compound & symmetry & theory & phonon-limited resistivity at 300 K [μΩ cm] \\
\hline
Ni$_3$FZn$_4$ & #139 & ML-DFT-r2SCAN & 10.8 \\
CaAlSn$_2$ & #139 & ML-PBEsol + SOC & 32.7 \\